Estimates, from a fitted model

Columns: ML-estimated coefficient of thermal expansion [ppm/K]; ML-estimated Debye temperature [K]; ML-estimated maximum zone-centre phonon frequency [wavenumbers]; ML-estimated formation energy [eV/atom]; ML-estimated incompressibility [gigapascals]
Ti2Mn = 10.7, 427, 290, -0.13, 130
KTi2Fe2BiO9 = 8.7, 426, 790, -2.32, 120
CuI2 = 23.0, 134, 180, -0.23, 18
Ca<sub>4</sub>ErBi<sub>3</sub>O<sub>10</sub> = 11.1, 312, 680, -2.50, 67
LaH<sub>14</sub>C<sub>4</sub>As = 24.6, 282, 3100, -0.22, 15
Na<sub>9</sub>Sb<sub>7</sub>Se<sub>3</sub>S<sub>15</sub> = 24.1, 211, 340, -0.74, 24
LaMg<sub>0.02</sub>Cr<sub>0.98</sub>O<sub>3</sub> [Pnma] = 9.1, 528, 710, -3.20, 190
Na<sub>8</sub>PbO<sub>6</sub> = 24.3, 405, 470, -1.52, 57
Ga<sub>0.89</sub>Fe<sub>1.11</sub>S<sub>3</sub> = 12.1, 296, 420, -0.73, 47
Cu(KO)<sub>2</sub> = 22.9, 298, 610, -1.29, 44
Fe2N0.658C0.2568Si0.0052 = 17.7, 457, 820, -0.04, 180
Sr<sub>2</sub>Cu<sub>1.8</sub>Ni<sub>1.2</sub>O<sub>5</sub> [Cmmm] = 13.8, 378, 610, -1.82, 100
antimony(V) fluoride = 26.0, 234, 750, -2.26, 14
NdBe13 = 8.5, 902, 870, -0.15, 110
Cd(CS)<sub>2</sub> = 13.5, 214, 1500, 0.03, 25
Ba<sub>0.17</sub>Sr<sub>0.83</sub>MnO<sub>3</sub> [P6<sub>3</sub>/mmc] = 10.6, 478, 650, -2.58, 130
Bi<sub>4</sub>Ag<sub>3</sub>Sb<sub>3</sub>O<sub>15</sub> = 10.0, 290, 730, -1.24, 90
Ti<sub>4</sub>GaO<sub>3</sub> = 11.0, 551, 550, -2.26, 190
KGaSi2O6 [C2/c] = 8.3, 568, 1100, -2.85, 90
NbZn12 = 19.7, 331, 250, -0.12, 90
Rb<sub>4</sub>I<sub>2</sub>O<sub>9</sub> [P6<sub>3</sub>/mmc] = 33.3, 225, 760, -1.16, 31
Mo<sub>0.36</sub>V<sub>0.64</sub> = 7.7, 391, 310, -0.10, 210
Zr3SnO8 = 6.2, 527, 750, -3.34, 190
Bi2.94Gd0.06Mn2O6.95 = 9.9, 280, 620, -1.60, 72